Machine-learning estimates, not calculations

When VIr3(110) deposited on ZrRh3(100) is calculated with surrogate r²SCAN+rVV10, the work of separation is 5.51 J/m².
We ran surrogate r²SCAN+rVV10 on hexagonal Co(10-11) deposited on rhombohedral Ga2O3(0001) (remark: this method failed a lab check: work of separation) and found that its work of separation is 1.68 J/m².
We ran surrogate r²SCAN+rVV10 on Nb4N5(001) deposited on PaIr3(111) and found that its work of separation is 2.74 J/m².
When NbTe2(20-1) deposited on Ru(10-11) is calculated with surrogate r²SCAN+rVV10, the work of separation is 2.14 J/m².
When Im-3m Li(100) on R-3m NaHoS2(0001) is calculated with surrogate r²SCAN+rVV10 (remark: this method failed a lab check: work of separation), the work of separation is 1.05 J/m².
When AlB2-type YSi2(11-20) deposited on Ti2GaN(0001) is calculated with surrogate r²SCAN+rVV10, the work of separation is 3.28 J/m².
When P63/mmc SrAgP(10-14) on P212121 As2O5(100) is calculated with surrogate r²SCAN+rVV10, the work of separation is 2.45 J/m².
We ran surrogate r²SCAN+rVV10 on CuAu(101) bonded to NbB(111) (remark: this method has passed no lab check, and failed one on pairs that react) and found that its work of separation is 3.21 J/m².
We ran surrogate r²SCAN+rVV10 on YbPd(111) deposited on Ba2NF(0001) (remark: this method failed a lab check: work of separation) and found that its work of separation is 1.33 J/m².
When Pnma Ni2Si(101) on Pnma Sn2S3(001) is calculated with surrogate r²SCAN+rVV10 (remark: this method failed a lab check: work of separation), the work of separation is 1.6 J/m².
When Ir2P(100) deposited on PrAlO3(01-12) is calculated with surrogate r²SCAN+rVV10 (remark: this method failed a lab check: work of separation), the work of separation is 1.91 J/m².
We ran surrogate r²SCAN+rVV10 on Re(10-10) deposited on Sb2Te(0001) and found that its work of separation is 2.11 J/m².
We ran surrogate r²SCAN+rVV10 on Ir4Si5(001) deposited on SrGa4(112) and found that its work of separation is 2.34 J/m².
We ran surrogate r²SCAN+rVV10 on trigonal GeO2(10-11) deposited on BeSe(110) and found that its work of separation is 0.69 J/m².
When P6/mmm ThIr5(11-21) on P63/mmc Mo2GaC(0001) is calculated with surrogate r²SCAN+rVV10, the work of separation is 5.39 J/m².
We ran surrogate r²SCAN+rVV10 on Pm-3n Mo3Ge(100) on Pbam Y4C5(010) and found that its work of separation is 3.4 J/m².